compound, symmetry, system, theory, remark, result
dibarium silicate, "I4/mmm, tetragonal", oxygen vacancy, ML-r2SCAN with HSE06 band edges, further charges may be stable, trap level Et − Ev (+/0) 3.62 eV
GdH2ClO2, R3m, -, ML-r2SCAN+rVV10, -, valence-band hole effective mass 1.95 m₀